Estimates, from a fitted model

# ML-estimated elastic constant C44 [GPa]
Cs2AgLaCl6 [Fm-3m, No. 225]: 6.4
YCo2B2C [I4/mmm, No. 139]: 59
Sr0.75Ba2.25Fe3SbSi2O14: 43.4
KBa4Cu2F13: 22.8
H0.4Pd1.6: 71
Rb5WCl9: 6.2
Te0.91O0.09 [P3121, No. 152]: 26.0
BSi2: 99
Rb4IBr3: 3.71
Sm2Ni1.93Cd0.8Ru0.2: 31.8
Si3Al4: 41.0
SmB2Rh2C: 41.5
AuS: 8.7
ZnH2: 14.4
Ag2PtCl6: 8.4
Ag0.8Cu0.2 [Fm-3m, No. 225]: 55
BaSiSb2O8: 44.3
Hf2ZnO: 88
LiPt3: 99
K2PdBr6: 8.9
Cs4TiCo2Cl12: 8.2
LaIr: 31.9
TaTiPd: 72
Ho3Zr4Al6: 59
CeSi0.58Ge0.42O4: 55
SrSnF6: 15.4
LiBrO3: 18.0
CaCd2: 22.2
PbS3: 21.3
Mn2SnOs: 96
PbMg0.27Nb0.73O3: 64
TiC0.8554Si0.0546: 169